Rough figures, taken from calculations and perturbed at random

C migration by the interstitial mechanism in TiO2 (I41/amd) (anatase, charge +4) was studied in approximate HSE06, where its migration barrier (in all three dimensions) equals 0.96 eV. Within approximate HSE06, interstitial As diffusion in CdTe (F-43m) (zinc-blende, charge -1) is found to have a kinetic barrier to long-range diffusion (in all three dimensions) of 0.5 eV. Within approximate HSE06, interstitial P diffusion in ZnS (F-43m) (zinc-blende, charge -1) is found to have an activation energy for migration (in all three dimensions) of 1.39 eV. Interstitial P diffusion in GaN (P63mc) (wurtzite, charge +3) was studied in approximate HSE06, where its migration barrier (within the (0 0 1) plane) equals 0.95 eV.